ML estimates for real and hypothetical materials (not calculations):

Ta (Im-3m), dilute Al solute by ML-r²SCAN → heat of solution with respect to the pure elemental solute -0.4 eV
manganese (Mn) (I4̄3m, #217), dilute Sb dopant by ML-r²SCAN → heat of solution with respect to the pure elemental solute -0.3 eV
zirconium (Zr) (P6/mmm, #191), dilute La dopant by ML-r²SCAN → heat of solution with respect to the pure elemental solute 0.7 eV
In (P63/mmc), dilute Ru solute by ML-r²SCAN → heat of solution with respect to the pure elemental solute 1.3 eV
α-aluminum, dilute Bi dopant by ML-r²SCAN → heat of solution with respect to the pure elemental solute 1.9 eV
copper (Cu) (Fm3̄m, #225), dilute Mn dopant by ML-r²SCAN → heat of solution with respect to the pure elemental solute 0.2 eV
Ge (P63/mmc), dilute W solute by ML-r²SCAN → heat of solution with respect to the pure elemental solute 2.7 eV
tin (Sn) (Fd3̄m, #227), dilute Ge dopant by ML-r²SCAN → heat of solution with respect to the pure elemental solute 0.3 eV